Estimates, from a fitted model

For each compound: ML-estimated coefficient of thermal expansion [10⁻⁶ K⁻¹]; ML-estimated Debye temperature [kelvin]; ML-estimated highest phonon frequency [cm⁻¹]; ML-estimated volume per atom [Å³ per atom]; ML-estimated modulus of compression [GPa]
Sr2As2S3O2: 17.1 250 787 21.6 36.9
HfSiAu4C5: 10.3 240 1435 15.00 103
Cs2PrAlH8: 22.4 220 1576 17.79 19.8
Pr2Mg0.25Ni0.75O4.15: 11.7 390 706 13.30 141
FeCoPdCr: 14.1 380 262 12.84 158
Ag3Sc(PO4)2: 11.0 350 1113 12.44 93
Ca3SmRhO6 (R-3c): 11.6 460 622 13.00 132
Pd3Pb2S2: 15.9 170 310 20.2 65
LaCu4B3O10: 9.2 450 1315 10.82 100
CaH3BrO5: 27.8 330 2155 11.79 34.3
DyCrSe4: 11.2 230 276 22.5 62
RbFe2ClO7: 18.4 300 1105 14.81 43.0
Rb2Ca3Ge3O10: 11.3 390 842 15.75 67
NaPS5Si: 19.0 280 663 22.8 24.8
LaCoSe3: 14.9 240 243 21.8 67
Si2AgP3: 6.4 400 539 18.89 92
NiKAlF6: 15.4 450 651 12.90 64
NaBeZn3Sb3: 20.4 200 393 23.2 40.5
Na0.94Li0.06FeO2.058: 12.5 480 688 12.18 95
Cd5Hf2I2Li4O10: 13.3 280 735 14.96 73
Na3In3P4: 19.7 270 316 23.7 40.9
Sr2HoTaO6 (Fm-3m): 7.5 430 835 14.13 149
Ag2NO3F: 25.4 160 1299 13.48 37.1
Al0.85Re0.15: 12.1 470 423 16.01 117
Sr4ErB3O10 (Cm): 9.6 410 1334 13.50 84
La2Si3Ni2: 11.8 370 362 18.92 104
V2InN: 10.7 390 558 13.03 161
Ca2Li2ZnAl2F14: 13.9 460 639 11.43 73
Ce3Si2: 12.8 230 292 26.6 52
EuNi (Cmcm): 20.2 180 165 23.2 42.6
Al3Mg2 (P-3m1): 21.4 430 317 19.21 56
YHoO3: 8.5 450 624 14.26 153